Estimated by a model fitted to DFT

{"formula": "orthorhombic V2MoO8 (010)/cubic ZrO2 (111) junction", "xc": "ML-predicted r²SCAN+rVV10", "work of separation [J/m²]": 1.2}
{"formula": "orthorhombic ScSi (010)/orthorhombic IrSi (010) junction", "xc": "ML-predicted r²SCAN+rVV10", "work of separation [J/m²]": 2.89}
{"formula": "hexagonal VP (10-10)/rhombohedral BaTiF6 (11-20) junction", "xc": "ML-predicted r²SCAN+rVV10", "remark": "this method failed a lab check: work of separation", "work of separation [J/m²]": 0.47}
{"formula": "Fm-3m Pd(111) on P-3m1 SrMg2Bi2(10-11)", "xc": "ML-predicted r²SCAN+rVV10", "remark": "this method failed a lab check: work of separation", "work of separation [J/m²]": 1.9}
{"formula": "Sc(0001) on SiC(10−10) (4H structure)", "xc": "ML-predicted r²SCAN+rVV10", "remark": "this method failed its lab check", "work of separation [J/m²]": 4.12}
{"formula": "fluorite-type NiSi2 (110)/cubic YbHg (110) junction", "xc": "ML-predicted r²SCAN+rVV10", "work of separation [J/m²]": 2.42}
{"formula": "C15 MgCu2 (110)/tetragonal Sr2ZnN2 (110) junction", "xc": "ML-predicted r²SCAN+rVV10", "remark": "this method failed a lab check: work of separation", "work of separation [J/m²]": 1.66}
{"formula": "Fm-3m Au(100) on I41md NbAs(001)", "xc": "ML-predicted r²SCAN+rVV10", "work of separation [J/m²]": 3.58}
{"formula": "orthorhombic Ti6Ge5 (010)/cubic HfPdSn (110) junction", "xc": "ML-predicted r²SCAN+rVV10", "remark": "this method failed a lab check: work of separation", "work of separation [J/m²]": 2.71}
{"formula": "P6222 NbGe2(0001) on P-3m1 Ti2O(0001)", "xc": "ML-predicted r²SCAN+rVV10", "work of separation [J/m²]": 4.72}
{"formula": "tetragonal MoO2 (001)/hexagonal Ti5Si3 (10-10) junction", "xc": "ML-predicted r²SCAN+rVV10", "work of separation [J/m²]": 3.96}
{"formula": "fcc Au (100)/hexagonal LaCu2 (0001) junction", "xc": "ML-predicted r²SCAN+rVV10", "work of separation [J/m²]": 2.84}
{"formula": "L12 Ni3Si (100)/orthorhombic TlI (010) junction", "xc": "ML-predicted r²SCAN+rVV10", "remark": "this method failed a lab check: work of separation", "work of separation [J/m²]": 1.35}
{"formula": "Pt(001) on MoN(10−11) (δ-MoN structure)", "xc": "ML-predicted r²SCAN+rVV10", "remark": "this method has passed no lab check, and failed one on pairs that react", "work of separation [J/m²]": 3.66}
{"formula": "Im-3m Li(110) on Pm-3m ErMg(110)", "xc": "ML-predicted r²SCAN+rVV10", "work of separation [J/m²]": 1.41}
{"formula": "hexagonal Na3As (0001)/ε-GaSe (0001) junction", "xc": "ML-predicted r²SCAN+rVV10", "work of separation [J/m²]": 0.3}
{"formula": "cubic ZrIr3 (100)/tetragonal Ba2CaWO6 (110) junction", "xc": "ML-predicted r²SCAN+rVV10", "remark": "this method failed a lab check: work of separation", "work of separation [J/m²]": 1.66}
{"formula": "cubic PdCu3 (110)/fcc Au (111) junction", "xc": "ML-predicted r²SCAN+rVV10", "work of separation [J/m²]": 2.98}
{"formula": "orthorhombic Ir3Si4 (100)/cubic MgAl2O4 (100) junction", "xc": "ML-predicted r²SCAN+rVV10", "remark": "this method failed a lab check: work of separation", "work of separation [J/m²]": 2.49}
{"formula": "hexagonal Sr (0001)/hexagonal Ti2InN (0001) junction", "xc": "ML-predicted r²SCAN+rVV10", "work of separation [J/m²]": 2.06}
{"formula": "cubic ScSe (100)/α-Pt2Si (100) junction", "xc": "ML-predicted r²SCAN+rVV10", "work of separation [J/m²]": 2.26}
{"formula": "hexagonal Zr5Al3C (10-10)/rhombohedral KErS2 (10-14) junction", "xc": "ML-predicted r²SCAN+rVV10", "remark": "this method failed a lab check: work of separation", "work of separation [J/m²]": 1.06}
{"formula": "tetragonal ZnGeP2 (101)/monoclinic Zn2V2O7 (110) junction", "xc": "ML-predicted r²SCAN+rVV10", "work of separation [J/m²]": 0.61}
{"formula": "B2 TiRe (110)/tetragonal CdSnAs2 (101) junction", "xc": "ML-predicted r²SCAN+rVV10", "remark": "this method failed a lab check: work of separation", "work of separation [J/m²]": 2.77}
{"formula": "orthorhombic YGe (010)/B2 PrMg (100) junction", "xc": "ML-predicted r²SCAN+rVV10", "work of separation [J/m²]": 1.79}
{"formula": "rhombohedral BiFeO3 (11-20)/cubic Li3Sb (110) junction", "xc": "ML-predicted r²SCAN+rVV10", "work of separation [J/m²]": 1.76}
{"formula": "MoSi2-type TaNi2 (001)/B2 HoMg (100) junction", "xc": "ML-predicted r²SCAN+rVV10", "work of separation [J/m²]": 3.62}
{"formula": "Pm-3m PrHg(110) on Fdd2 Y3Ge5(011)", "xc": "ML-predicted r²SCAN+rVV10", "work of separation [J/m²]": 1.85}
{"formula": "fcc Al (110)/cubic Ba2MgWO6 (110) junction", "xc": "ML-predicted r²SCAN+rVV10", "remark": "this method failed a lab check: work of separation", "work of separation [J/m²]": 1.64}
{"formula": "hexagonal ZrB2 (10-11)/MoSi2-type TaNi2 (110) junction", "xc": "ML-predicted r²SCAN+rVV10", "work of separation [J/m²]": 4.26}
{"formula": "Ir (001)/FeSi-structured RhSi (110)", "xc": "ML-predicted r²SCAN+rVV10", "remark": "this method has passed no lab check, and failed one on pairs that react", "work of separation [J/m²]": 4.43}
{"formula": "cubic NiAl (111)/tetragonal Y2BiO2 (101) junction", "xc": "ML-predicted r²SCAN+rVV10", "work of separation [J/m²]": 2}